Machine-learning estimates, not calculations

According to ML-predicted HSE06, the S-on-O substitution adjacent to the F-on-O substitution in periclase (MgO) has a binding energy evaluated at mid-gap of 0.15 eV.